Estimated by a model fitted to DFT

I4/m Ba2CaWO6(110) on I-42d CdGeAs2(100) by ML-r2SCAN+rVV10 => work of separation per unit area 1.32 J/m^2